Estimated by a model fitted to DFT

Cmcm TiSi2(021) with a P6_3/mmc NiSb(0001) overlayer by estimated r2SCAN+rVV10 -> work of interfacial separation 3.46 J m⁻²
P4/mcc NbTe4(100) on P-3m1 SnSe2(0001) by estimated r2SCAN+rVV10 (remark: this method failed a lab check: work of separation) -> work of interfacial separation 0.27 J m⁻²
Fd-3m C(110) with a Pnma Co2Si(100) overlayer by estimated r2SCAN+rVV10 (remark: this method failed a lab check: work of separation) -> work of interfacial separation 4.79 J m⁻²
Pm-3m UO3(100) with a P6/mmm YSi2(10-10) overlayer by estimated r2SCAN+rVV10 (remark: this method failed a lab check: work of separation) -> work of interfacial separation 1.68 J m⁻²
I41/amd ThCl4(101) on I-43m Li3NbO4(110) by estimated r2SCAN+rVV10 -> work of interfacial separation 0.85 J m⁻²
Fm-3m GdSb(100) on P63/mmc SrCuAs(0001) by estimated r2SCAN+rVV10 (remark: this method failed a lab check: work of separation) -> work of interfacial separation 0.81 J m⁻²
P6_3/mmc Tc(0001) with a Fd-3m PrPt2(110) overlayer by estimated r2SCAN+rVV10 -> work of interfacial separation 3.6 J m⁻²
P6_3/mmc AuSn(0001) with an I4_1/amd Sn(101) overlayer by estimated r2SCAN+rVV10 -> work of interfacial separation 1.82 J m⁻²